Properties predicted by machine learning (not first-principles results)

CsV3O8 (space group P21/m), (102) surface / ML-r2SCAN+rVV10 / IP: 7.15 eV
non-crystalline Si0.64La0.36O1.82 / ML-r2SCAN with HSE06's shift (remark: a learned potential made the glass; this method failed a lab check) / estimated Tauc bandgap E_g: 6.49 eV
Re(10-10)–single-layer GaSe interface / ML-r2SCAN+rVV10 / work per unit area to rigidly separate the interface: 2.01 J m⁻²
Y3Ge5–c-BN(110) interface / ML-r2SCAN with HSE06 band edges (remark: this method failed a lab check) / barrier height Φ_Bn: 2.45 eV
TiPdAu2 (space group Pmmn) / ML-DFT-r2SCAN / B_0: 176 GPa
Ba2CaLa2CrSe7 (space group Cmcm) / ML-r2SCAN+rVV10 / ΔE_f: -2.08 eV/atom
ZnCrF5 (space group C2/c) / ML-r2SCAN+U / ΔE_f: -2.80 eV/atom
Ag6SeSCl2 (space group P1) / ML-DFT-r2SCAN / m_e*: 0.29 m_0
HfOs–AlP(001) interface / ML-r2SCAN with HSE06 band edges (remark: this method failed a lab check) / barrier height Φ_Bn: 0.51 eV
KMg5InO7 (space group P2/m) / ML-r2SCAN+rVV10, with PBEsol's ε∞ / low-frequency dielectric constant: 10.8
CaGe5 (space group P4/mmm), (112) surface plane / ML-DFT-r2SCAN / work function φ: 4.04 eV
CaMgAu2 (space group Amm2), (001) surface / ML-RPBE / adsorption energy of atomic nitrogen at the GGA-RPBE level: 0.70 eV
AlN(11-20) with a LiPd(10-11) overlayer, lattice match 2 / ML-r2SCAN+rVV10 with HSE06 band edges (remark: this method failed a lab check) / barrier height Φ_Bn: 2.86 eV
Na3Tl2V2O9 (space group R-3) / ML-DFT-HSE06 / high-frequency dielectric constant ε_∞: 3.75
Sc (space group P63/mmc), dilute Pt impurity / ML-DFT-r2SCAN / enthalpy of solution from the pure element: -2.04 eV
β-Al0.5In0.25Ga1.25O3/β-AlGaO3 on a (010) β-Al0.25In0.25Ga1.5O3 substrate / an ML model of a dielectric-dependent hybrid with spin–orbit coupling (remark: this method failed a lab check) / band offset VBM(β-Al0.5In0.25Ga1.25O3) − VBM(β-AlGaO3): 0.09 eV
LaCrF7 (space group P21/c) / ML-r2SCAN+U / m_e*: 33 m_0
Cu2CdO4 (space group Fddd) / ML-DFT-HSE06 / high-frequency dielectric constant ε_∞: 6.19
La2Sn2O7(100) on top of Na3AgO2(001) / ML-r2SCAN+rVV10 with HSE06 band edges / band offset VBM(La2Sn2O7) − VBM(Na3AgO2): -1.56 eV
non-crystalline InGaSnOx (In:Ga:Sn = 63:27:10) / ML-r2SCAN+rVV10 (remark: a learned potential made the glass) / elastic modulus: 113 GPa
Au2SiTe4 (space group I-42m) / ML-r2SCAN+rVV10 / ΔE_f: 0.03 eV/atom
crystalline NbTiC2 on amorphous ZrO2 / ML-DFT-r2SCAN (remark: a learned potential made the glass) / unrelaxed W_ad: 1.67 J m⁻²
Na4LiIO6 (space group C2/m) / ML-DFT-r2SCAN / m_e*: 0.56 m_0
Rb12Be4Re6B4O37 (space group P1) / ML-r2SCAN+U / elastic shear modulus: 11.7 GPa